Estimates, from a fitted model

Columns: ML-estimated total thermal conductivity [W/(m K)]; ML-estimated Debye temperature θ_D [K]; ML-estimated bulk modulus [GPa]; ML-estimated hardness [HV]
P9H6O3W, 4.00 270 16.0 346
NbSbSn, 7.2 296 112 382
Br0.6499Cl0.0201Se2, 0.86 140 12.9 65
GaIn2Sb3, 6.0 222 50.0 314
Ru2Co3S7, 5.4 396 120 638
AuI3 (P21/c, no. 14), 0.71 105 12.8 69
CeSbS2O, 0.91 256 68 268
CoSbSe3, 1.56 209 37.2 210
N2H8PbCl6, 0.75 201 16.4 66
PtSrF6, 1.12 203 25.6 223
Tl2Y2Ba2GeS10, 0.67 225 40.2 245
CdBi2Se4, 0.78 171 45.5 107
ScLa3O6, 3.18 409 132 747
FeTm2S4, 2.12 277 77 340
NaSbO2, 2.82 287 35.7 240
CsHoAs2, 1.28 173 32.0 254
NiInS, 12.3 299 82 407
Li0.88Ag0.1Ge0.04Ga0.96Te2 (I-42d, no. 122), 1.96 190 30.3 215
Mg2Sn0.9Si0.1, 4.24 358 43.2 324
Ba0.6Sr2.4GeO (Imma, no. 74), 0.75 265 50 358
SnV2S6, 3.02 283 46.8 237
CsGd0.2Pr0.8S2, 1.13 223 40.7 186
K9BiTe6, 0.65 149 15.9 72
BiErLi2Cl8, 0.61 190 25.9 89
Mn3Ge2S6 (P-31c, no. 163), 2.42 264 43.6 267
Ti6Mg3CO17, 3.23 618 147 748
H4PIC6, 2.76 192 8.6 193
Ba0.4Ca0.6RuO3, 2.43 422 164 1035
Pb0.3Sn0.7Cl2, 0.56 159 28.9 51
InSiO3, 12.6 465 122 1047
PdBr (F-43m), 12.9 158 38.3 94
Cu3NbS3.77Se0.23, 3.40 289 43.8 347